Estimated by a model fitted to DFT

| compound | case | theory | diffusion barrier [eV] |
|---|---|---|---|
| monoclinic HfO2 | interstitially diffusing N in charge state -1 | ML-r2SCAN | 1.91 |